ML estimates for known or invented materials (not simulated directly)

K7V8TcN32 [I-4]; ML-r2SCAN; E_f: -0.39 eV per atom
BaLaGe3Pd9 [P3]; ML-PBEsol; bulk modulus B: 113 GPa
Ti3Ir/Ge(001) Schottky contact; ML-r2SCAN; γ_int: 0.20 J/m^2
RhTe3 [P2_1/m]; ML-r2SCAN+rVV10 (remark: without LO-TO splitting); highest-frequency Γ mode without LO–TO splitting: 204 cm⁻¹
non-crystalline SiAlOxNy (Si:Al = 86:14, O:N = 89:11); an ML model of a learned potential; density (d): 2.36 g/cm3
Sr2AlRuO6 [Fm-3m]; ML-r2SCAN and HSE06; static εr: 23.1
In0.125Al0.6875Ga0.1875N/ZnO interface, strained to GaN (10−10); ML-HSE06+SOC (remark: this method failed a lab check); CBM of the second layer relative to the first layer: -0.70 eV
PrP2 [Pnma], (210) surface; ML-BEEF-vdW, on RPBE's structures; ΔE_CO* (BEEF-vdW): -0.53 eV
Os(0001)/AlInAs2(112) [zincblende (110)] stack; ML-r2SCAN+rVV10 (remark: this method failed a lab check); work of interfacial separation: 2.71 J/m^2
Be2Si2As3P [C2], beryllium-site lithium (Li_Be); ML-DD-RSH-CAM (remark: further charges may be stable); transition level ε(-/0) measured from the VBM: 0.04 eV
non-crystalline Zr0.52Sc0.48O1.76; ML-r2SCAN+rVV10 (remark: a learned potential made the glass); mass per unit volume: 4.81 g/cm3
Sn3TeSe8 [R-3m]; ML-HSE06; high-frequency dielectric constant: 10.5
Ca2TaNbGa2O10 [C2/c]; ML-r2SCAN; effective mass of electrons: 1.33 m0
BaYCuS3 [Cmcm], hydrogen interstitial defect (H_i); an ML model of the study of a defect (r2SCAN, against HSE06's band edges) (remark: further charges may be stable); formation energy of the defect with the Fermi level at mid-gap, under growth conditions that favour it: 1.59 eV
Ca3Bi [P6_3/mmc]; ML-r2SCAN; bulk modulus B: 27.2 GPa
BaSrSiS4 [P21/m]; ML-HSE06; high-frequency dielectric constant: 4.33